Estimates, from a fitted model

# ML-estimated average atomic volume [Å³ per atom]; ML-estimated Young's modulus [gigapascals]; ML-estimated formation enthalpy [eV/atom]; ML-estimated thermal conductivity [W m⁻¹ K⁻¹]; ML-estimated Debye θ [K]
CoAsO3 12.2, 110, -1.42, 3.8, 400
Cs9H8BF4N2 24, 17, -1.24, 0.50, 140
IrAu3 16.0, 120, 0.19, 49, 180
CuPbSe2O7 14.2, 60, -0.95, 1.5, 270
P-1 GaIr3S2NCl5 20, 57, -0.64, 2.2, 210
KCu7(MnO4)(SO4)5Cl 12.8, 69, -1.38, 2.2, 370
Ga4C12Cl10O7 21, 12, -0.71, 2.4, 170
Cu3AuS2 16.7, 52, -0.21, 0.8, 200
Sr1.8Ba0.2MgGe2O7 15.0, 100, -2.73, 2.1, 410
SrTiCrS6 22, 52, -1.26, 1.6, 290
CoAgCl3O9 14.1, 33, -0.25, 1.2, 250
CsNa2SiF7 14.9, 40, -3.34, 1.0, 290
Na2Sr3Si3O10 13.9, 100, -3.16, 1.7, 460
Sr2Dy2ZnSb4 30, 67, -1.06, 1.0, 210
Cu2ZrOS2 16.1, 90, -1.41, 1.2, 290
I4/mmm Er4Mn4Ge7 18.0, 130, -0.62, 3.2, 310
EuAlGa5 20, 80, -0.38, 12, 280
Ba3SrRhS6 26, 65, -1.83, 0.9, 240
HMnO4 12.4, 25, -0.99, 3.3, 280
NaLiNiAsO4F 11.3, 100, -1.97, 2.9, 470
Rb3Si3SnO9F 15.5, 90, -2.78, 1.5, 410
KNa2LaO3 16.8, 78, -2.33, 1.9, 370
Cmcm NaPrMgTe3 32, 42, -1.33, 1.0, 190
Sc5Pd2In4 21, 110, -0.72, 16, 280